# Predictions of a model fitted to DFT for real and hypothetical materials (not calculations)

ML-r2SCAN with HSE06's shift run on a-Si₀.₆₅Ca₀.₂₇Ti₀.₀₈O₁.₇₃ (remark: a learned potential made the glass; this method failed a lab check) finished: predicted optical band gap E_g from the Tauc plot = 4.70 eV
ML-r2SCAN+rVV10 run on PtAu₂Sb₆ (#162), neutral Sb vacancy, Sb-rich chemical potentials finished: E_form = 1.41 eV
ML-r2SCAN+rVV10 run on C26H26N2O3S (P1) finished: E_f = -0.11 eV/atom
ML-r2SCAN with HSE06's shift run on a-Hf₀.₄₆Zr₀.₂₂Si₀.₂₂Ta₀.₁O₂.₀₅ (remark: a learned potential made the glass; this method failed a lab check) finished: predicted optical band gap E_g from the Tauc plot = 5.22 eV
ML-RPBE run on Y2VCoSi2C (Cm), (10-1) surface finished: RPBE ΔE_ads(*N) = -1.28 eV
an ML model of the study of adsorption in HSE06+D4 (starting from r2SCAN's structures) run on Y₇Bi₅Te₉(321) slab (#223) finished: carbon adsorption energy E_ads at the HSE06-D4 level = 3.79 eV
ML-r2SCAN run on B₂₈Co₅₈Y₁₄ metallic glass (remark: a learned potential made the glass; the modulus is about 15% above a fully relaxed glass's) finished: Young's modulus E = 142 GPa
ML-HSE06 with spin–orbit coupling run on GaSb/In0.0625Al0.9375As on GaSb(110) (remark: this method failed a lab check) finished: conduction band offset of the second layer with respect to the first layer = -0.21 eV